Estimates, from a fitted model

# ML-estimated forbidden gap [electron volts]; ML-estimated Debye temperature [kelvin]; ML-estimated volume per atom [Å³]; ML-estimated bulk modulus [GPa]; ML-estimated relative permittivity
TaAgS2O7: 3.6, 310, 13.73, 39.0, 16.6
Sr2Y0.3Bi0.7NbO6: 3.0, 390, 14.57, 121, 54
Sc0.7Dy0.3TlSe2: 1.1, 200, 26.4, 46.0, 29.5
Ho3Nd3O15Tb4: 4.8, 390, 14.78, 149, 19.1
Li0.85Na0.15NdTi2O6: 3.6, 560, 11.34, 150, 54
PrSc3S6: 1.8, 360, 21.0, 83, 20.5
EuGeAs2: 0.9, 220, 24.8, 47.9, 17.5
N4SiC4: 6.2, 430, 16.40, 44.2, 3.35
Ba0.6Ge0.4Se: 1.8, 200, 30.9, 34.1, 14.0
Al0.92Ga0.08N (F-43m, no. 216): 5.5, 900, 10.56, 206, 8.7
Cu0.9Tl0.1Zn2AlSe4: 2.3, 270, 22.4, 66, 9.3
Mg0.99Sr0.01SiN2: 5.5, 880, 10.69, 182, 9.7
Ge31S17: 1.1, 270, 21.2, 33.3, 17.2
LiMgAsS3: 2.6, 320, 19.86, 38.1, 12.9
BaVNa0.05P0.95O6: 2.8, 380, 13.87, 66, 11.1
SrSn2P2: 0.73, 280, 25.8, 50, 22.8
AsPdSe3: 1.4, 170, 23.8, 23.5, 13.5
Pt0.9Ba0.1SbS: 0.9, 280, 20.5, 119, 21.9
Ga2SB0.95Sb0.05: 2.0, 380, 17.06, 79, 13.0
Tb4AsBiS9: 1.7, 260, 22.4, 64, 23.7
Ba3Tm2O5Br2: 5.0, 260, 20.6, 64, 15.3
VInMoCO9: 3.1, 290, 15.32, 32.5, 8.2
CdP2Cu2S6 (C2/c, no. 15): 2.4, 250, 20.0, 43.1, 9.7
NaFeScO3: 2.3, 530, 11.40, 126, 15.5
Nd2HfSe5: 0.8, 240, 23.8, 74, 26.2
Nd6Mg(GeSe7)2: 1.9, 240, 25.1, 56, 16.8
Zn3Ta2Se9: 1.5, 190, 24.3, 28.4, 12.4
V2H4AuF16: 2.8, 210, 12.34, 14.1, 5.00
In4AsF9: 3.2, 240, 15.68, 45.2, 13.2
K2FeSi3Sn3S14: 2.1, 230, 24.5, 26.9, 9.9
In2SnPbSe6: 1.3, 170, 27.4, 31.3, 30.1
SmAgTe2: 1.1, 180, 29.4, 45.4, 18.5